Machine-learning estimates, not calculations

Compound & Method & Remark & Result \\
\hline
α-MoB(001) on a cubic CuI(100) substrate & surrogate r2SCAN+rVV10 & this method failed a lab check: work of separation & work per unit area to separate the interface into two free surfaces 1.04 J/m2 \\
R-3m PdCoO2(0001) on R-3m Sr2NI(10-14) & surrogate r2SCAN+rVV10 & this method failed a lab check: work of separation & work per unit area to separate the interface into two free surfaces 1.96 J/m2 \\
L12 VRh$_3$(111) on a rhombohedral MoS$_2$(0001) substrate & surrogate r2SCAN+rVV10 & this method failed a lab check: work of separation & work per unit area to separate the interface into two free surfaces 1.77 J/m2 \\
Fm-3m Pd(110) on I4/mmm WSi2(001) & surrogate r2SCAN+rVV10 & - & work per unit area to separate the interface into two free surfaces 4.7 J/m2 \\
tetragonal Hf$_5$Te$_4$(110) on a tetragonal TiAl(101) substrate & surrogate r2SCAN+rVV10 & - & work per unit area to separate the interface into two free surfaces 1.87 J/m2 \\
δ-Ni$_2$Si(101) on a bcc Na(110) substrate & surrogate r2SCAN+rVV10 & - & work per unit area to separate the interface into two free surfaces 1.66 J/m2 \\
chalcopyrite ZnSnSb$_2$(100) on a cubic CaS(100) substrate & surrogate r2SCAN+rVV10 & - & work per unit area to separate the interface into two free surfaces 0.23 J/m2 \\
Fe(110) on B-ended Mo2B(001) (CuAl2 structure) & surrogate r2SCAN+rVV10 & this method has passed no lab check, and failed one on pairs that react & reversible work per unit area to separate the interface into two free surfaces 4.69 J/m2 \\
Pm-3m LaZn(110) on Fm-3m Li2Te(110) & surrogate r2SCAN+rVV10 & this method failed a lab check: work of separation & work per unit area to separate the interface into two free surfaces 0.78 J/m2 \\
trigonal SrMg$_2$N$_2$(0001) on a trigonal MgCl$_2$(0001) substrate & surrogate r2SCAN+rVV10 & - & work per unit area to separate the interface into two free surfaces 0.35 J/m2 \\
Ce(111) on SiO2(100) (rutile structure) & surrogate r2SCAN+rVV10 & this method failed a lab check: a work of adhesion's change between two substrates & reversible work per unit area to separate the interface into two free surfaces 1.28 J/m2 \\
tetragonal Ta$_5$Si$_3$(110) on a cubic TiW(110) [bcc (110)] substrate & surrogate r2SCAN+rVV10 & - & work per unit area to separate the interface into two free surfaces 4.89 J/m2 \\
tetragonal Nb$_3$B$_2$(100) on a fcc Pd(100) substrate & surrogate r2SCAN+rVV10 & - & work per unit area to separate the interface into two free surfaces 4.72 J/m2 \\
hexagonal Zr(0001) on a cubic V$_3$Sn(111) substrate & surrogate r2SCAN+rVV10 & - & work per unit area to separate the interface into two free surfaces 4.03 J/m2 \\
P42/mnm CrO2(101) on P42/mnm TiO2(100) & surrogate r2SCAN+rVV10 & this method failed a lab check: work of separation & work per unit area to separate the interface into two free surfaces 0.48 J/m2 \\
TiN(001) on BN(0001) (layered boron nitride structure) & surrogate r2SCAN+rVV10 & this method failed its lab check & reversible work per unit area to separate the interface into two free surfaces 0.36 J/m2 \\